Surrogate-model predictions

Formula & Symmetry & System & Method & Remark & Result \\
\hline
4H-SiC & - & Mg-on-Si substitution adjacent to interstitial F & ML-predicted HSE06 & - & binding energy of the neutral pair 3.21 eV \\
Hf0.5Zr0.5O2 in hafnia's polar orthorhombic form, with Hf and Zr in alternate (001) planes & - & nearest-neighbour configuration of Ba on the Zr sublattice and a single Ga atom replacing Hf & surrogate HSE06 & shallow levels aren't counted & transition level above valence band (-1/-3) 2.03 eV \\
monoclinic HfO2 & P21/c & V_O-Li_i pair & ML-estimated HSE06 & - & binding energy of the +1 complex 0.69 eV \\
wurtzite AlN & - & complex of a Nb_Al substitution and a Sc_Al substitution & ML-estimated HSE06 & shallow levels aren't counted & location of ε(0/-1) above the valence band edge 5.12 eV \\